Estimates from a network trained on simulations for materials that may not exist (not simulated directly).

According to an ML model of the study of adsorption in HSE06+D4 (starting from r2SCAN's structures), C8CuGe4O8Ti16(0001) surface in R3m has an adsorption energy of oxygen from HSE06 with the D4 dispersion correction of 2.07 eV.
At the ML-r²SCAN level, GaIr2Zn3 in P4/mmm shows a modulus of rigidity (G) of 67 GPa.
According to ML-r²SCAN, SiO2/HfO2 (amorphous, oxide dipole layer with Sr/Pm = 75/25) (remark: a learned potential made the glass; this method failed a lab check; the HfO2 is largely crystalline) has a Vt shift of -1.038 V.
According to ML-r2SCAN+rVV10, amorphous titanium hafnium tungsten niobium oxide (Ti0.51Hf0.37W0.07Nb0.05O2.095) (remark: a learned potential made the glass) has a formation energy of -3.34 eV/atom.
At the ML-r2SCAN+rVV10 level, Pt(111) on Na2O(111) (antifluorite structure) (remark: this method failed a lab check) shows a work of separation (WoS) of 0.81 J/m².
According to ML-r2SCAN+rVV10, CaCdCs2Se8Ta2 in Cmcm has an estimated E_gap of 1.94 eV.
According to ML-r2SCAN+rVV10, amorphous niobium titanium germanium oxide (Nb0.44Ti0.38Ge0.18O2.22) (remark: a learned potential made the glass) has a density of 4.14 g/cm^3.
According to ML-r2SCAN+rVV10, K3NaSe8Sn3 in P4/nbm has a lattice contribution to the thermal conductivity at 300 K (directional average, single isotope per element, r2SCAN + BTE) of 0.77 W m⁻¹ K⁻¹.
According to ML-r²SCAN, RbLiTiF6 in P312 has an average electron effective mass of 44 m₀.
According to ML-r2SCAN+rVV10, a stack of two MoBr3 monolayers (remark: this method failed a lab check) has an interlayer separation energy of 0.212 J/m².
At the ML-r²SCAN level, Ga2InN3 in P6_1 shows a modulus of rigidity (G) of 88 GPa.
At the ML-PBE0 level, KO5Sc3 in C2/m shows a static dielectric constant ε0 of 16.5.